Approximate values: calculated results with some random noise added.

Density functional theory with approximate DFT-HSE06 puts the pairing energy (neutral pair from neutral constituents, positive means attraction) for Ca on Ga's site next to Mg on Ga's site in beta-Ga2O3 (C2/m) at about 0.07 eV.
The value we adopt for the approximate DFT-HSE06 pairing energy (neutral pair from neutral constituents, positive means attraction) of Cl on O's site next to interstitial H in β-Ga2O3 (C2/m) is -0.20 eV.
The approximate DFT-HSE06 value of the pairing energy (neutral pair from neutral constituents, positive means attraction) for Ti_Si–As_Si in 4H-SiC is 0.9 eV.
In approximate DFT-HSE06, the pairing energy (neutral pair from neutral constituents, positive means attraction) associated with F_i–C_Si in zincblende SiGe (ordered alloy structure) (remark: the host may rearrange around C_Si–F_i(0); C_Si(0) can rearrange into a lower defect; F_i can rearrange into a lower defect) is about 0.48 eV.
Approximate DFT-HSE06 puts the pairing energy (neutral pair from neutral constituents, positive means attraction) for V_O–Sr_Hf in monoclinic HfO2 (remark: the host may rearrange around Sr_Hf(0)) at 6.8 eV.
The approximate DFT-HSE06 functional places the pairing energy (neutral pair from neutral constituents, positive means attraction) for Ga_Sn–Ga_Sn in rutile SnO2 at about 0.41 eV.
What does approximate DFT-HSE06 give for the pairing energy (neutral pair from neutral constituents, positive means attraction) of H_i–Y_Hf in HfSiO4 (I41/amd, No. 141)? 6.4 eV.
Our approximate DFT-HSE06 estimate of the pairing energy (neutral pair from neutral constituents, positive means attraction) for Sc_Si–Be_Si in 4H-SiC (P63mc, No. 186) (remark: Be_Si–Sc_Si can rearrange into a lower defect) is 0.91 eV.
Method: approximate DFT-HSE06; property: pairing energy (neutral pair from neutral constituents, positive means attraction); structure: Ga_i–Sc_Ga in GaN (remark: the host may rearrange around Sc_Ga–Ga_i(0)); value: 0.36 eV.
In approximate DFT-HSE06, the pairing energy (neutral pair from neutral constituents, positive means attraction) associated with Al on Si's site next to Ti on Si's site in 4H-SiC (P63mc) (remark: a level of Al_Si(0) may be missing) is about -0.52 eV.
